Surrogate-model predictions

estimated HSE predicts that a nearest-neighbor Al_Hf–As_Hf pair in HfZrO₄ (space group Pc, no. 7) (ordered arrangement of the alloy atoms) has an Eb (energy cost of separating the pair) for neutral pair from neutral constituents of 3.21 eV.

ML-HSE predicts that vacancy-assisted diffusion of substitutional C on La sites in hexagonal La₂O₃ (doubly negative) has a migration barrier of 2.09 eV.

ML-estimated HSE predicts that a nearest-neighbor P_O–S_O pair in romarchite (SnO) has an Eb (energy cost of separating the pair) for n-type limit, EF = Ec of 0.04 eV.

ML-predicted HSE predicts that W on In's site next to a vacancy of O in bixbyite In2O3 (space group Ia-3) has an Eb (energy cost of separating the pair) for EF = Ev + Eg/2 of -1.79 eV.

ML-estimated r²SCAN gives Ba migration by the interstitial mechanism in Al2O3 (space group R-3c) (corundum, charge +2) a migration barrier of 3.03 eV.

ML-estimated HSE predicts that vacancy-assisted diffusion of substitutional O on As sites in zinc blende GaAs (doubly positive) has a migration barrier of 2.42 eV.

estimated HSE predicts that F on O's site next to interstitial Co in HfO2 (space group Pca21) has an Eb (energy cost of separating the pair) for F_O⁺¹ + Coᵢ⁺³ -> (F_O–Coᵢ)⁺⁴ of -0.52 eV.

surrogate HSE predicts that vacancy-assisted diffusion of substitutional Na on Ge sites in diamond-cubic Ge (singly positive) has a migration barrier of 1.59 eV.

surrogate HSE gives a nearest-neighbor F_S–Fᵢ pair in zinc blende ZnS an Eb (energy cost of separating the pair) for F_S⁻¹ + Fᵢ⁻¹ -> (F_S–Fᵢ)⁻² of 0.31 eV.

ML-estimated HSE predicts that a nearest-neighbor C_Si–Ga_Si pair in β-Si₃N₄ (remark: shallow levels aren't counted) has a (-1/-3) transition level above the valence band of 4.68 eV.

ML-estimated HSE gives a nearest-neighbor Hf_W–O_S pair in tungstenite (WS₂) (space group P6₃/mmc, no. 194) (remark: shallow levels aren't counted) a (-1/-2) double acceptor level above the valence band of 0.64 eV.

ML-HSE predicts that a nearest-neighbor Sc_Ga–Cuᵢ pair in zinc blende GaP (remark: shallow levels aren't counted) has a (+1/-1) transition level below the conduction band of 0.34 eV.

ML-HSE gives a nearest-neighbor Pt_Si–Nᵢ pair in diamond cubic Si (space group Fd3̄m, no. 227) an Eb (energy cost of separating the pair) for n-type limit, EF = Ec of 1.34 eV.

estimated HSE predicts that a nearest-neighbor Fe_Zr–Ge_Zr pair in monoclinic ZrO₂ has an Eb (energy cost of separating the pair) for neutral pair from neutral constituents of 0.23 eV.

ML-HSE predicts that a nearest-neighbor F_O–P_O pair in rutile SnO₂ (space group P4₂/mnm, no. 136) has an Eb (energy cost of separating the pair) for F_O⁺¹ + P_O⁺⁵ -> (F_O–P_O)⁺⁶ of -1.19 eV.

ML-HSE gives a nearest-neighbor Sr_Ga–V_Ga pair in hexagonal GaN an Eb (energy cost of separating the pair) for Sr_Ga⁻¹ + V_Ga⁻¹ -> (Sr_Ga–V_Ga)⁻² of 0.6 eV.

ML-predicted r²SCAN predicts that Brᵢ migration in zinc blende ZnTe (singly negative) has a migration barrier of 0.83 eV.

ML-HSE predicts that a nearest-neighbor Nb_La–Re_La pair in rhombohedral LaAlO₃ (space group R3̄c, no. 167) has an Eb (energy cost of separating the pair) for Nb_La⁺¹ + Re_La⁰ -> (Nb_La–Re_La)⁺¹ of 0.66 eV.

surrogate r²SCAN gives Al migration by the vacancy mechanism in Nb (space group Im-3m) (bcc, on Nb's site, paired with a vacancy of Nb) a migration barrier of 0.98 eV.

ML-predicted HSE predicts that a nearest-neighbor B_N–F_N pair in hexagonal BN has an Eb (energy cost of separating the pair) for neutral pair from neutral constituents of 2.7 eV.

ML-predicted r²SCAN predicts that vacancy-assisted diffusion of substitutional P on Y sites in bixbyite Y₂O₃ (singly negative) has a migration barrier of 3.05 eV.

estimated HSE predicts that a nearest-neighbor B_Si–Sc_C pair in 4H-SiC (remark: shallow levels aren't counted) has a (+2/+1) double donor level above the valence band of 0.14 eV.

ML-r²SCAN predicts that Sbᵢ migration in bulk 2H-MoS₂ (triply positive) has a migration barrier of 1.49 eV.

estimated HSE predicts that Si migration by the interstitial mechanism in AlN (space group P63mc) (wurtzite, charge +2) has a migration barrier of 1.3 eV.